Surrogate-model predictions

Compound & Space group & System & Functional & Remark & Result \\
\hline
zinc-blende SiGe & F-43m & nearest-neighbour configuration of a single Si vacancy and the Pd-on-Ge substitution, an ordered alloy & surrogate HSE06 & shallow levels aren't counted & transition level above valence band (0/-1) 0.37 eV \\
α-GaN & - & Ta on the Ga sublattice and Ge substituting for Ga side by side & surrogate HSE06 & shallow levels aren't counted & energy of the +3/+2 transition above the valence band top 2.04 eV \\
wurtzite AlN & P63mc & V_N-Li_i complex & ML-estimated HSE06 & - & energy gain upon v_N(+1) + Li_i(+1) → v_N–Li_i(+2) -0.17 eV \\
2H-WS2 & - & As_W substitution next to a La_W substitution & estimated HSE06 & shallow levels aren't counted & location of ε(-2/-3) above the valence band edge 1.49 eV \\
diamond & - & one S atom in place of a host C atom next to the Cr_i defect & ML-HSE06 & - & binding energy (positive if they attract) (S_C(0) + Cr_i(-1) → S_C–Cr_i(-1)) 3.34 eV \\
CuAu-I ordered InGaAs2 & P-4m2 & Mg-on-Ga substitution paired with C on the As sublattice at nearest-neighbour distance, an ordered alloy & estimated HSE06 & - & equilibrium binding energy at the valence band's top 0.04 eV \\
MgO & Fm-3m & first-neighbour pair formed by S occupying one O site and the H interstitial & ML-predicted HSE06 & shallow levels aren't counted & +3/+1 ionization level above the VBM 0.09 eV \\
diamond-cubic Ge & Fd-3m & Cl occupying one Ge site and C on the Ge sublattice on neighbouring sites & estimated HSE06 & - & binding energy with pair and constituents neutral 0.91 eV \\